Crystal, Theory, Remark, Valence-band offset (first layer minus the second layer) [eV]
Ba0.5Sr0.5Zr0.25Sn0.75O3/KTaO3 on SrTiO3(001), an ML model of a dielectric-dependent hybrid with spin–orbit coupling, this method failed a lab check, -0.20
β-(AlxIn1−x)2O3 (x = 0.75)–β-(AlxGa1−x)2O3 (x = 0.75) heterointerface on a (010) β-Ga2O3 substrate, an ML model of a dielectric-dependent hybrid with spin–orbit coupling, this method failed a lab check, -0.12